# Learned estimates of DFT results for possibly hypothetical materials (not simulated directly)

## cubic Nd₃Ga₃Te₃S₅ in I4₁32, #214
ML-r2SCAN meta-GGA results
mean atomic volume: 27.2 A^3/atom

## SiCu in Pmma
ML-r2SCAN meta-GGA results
mean atomic volume: 14.3 A^3/atom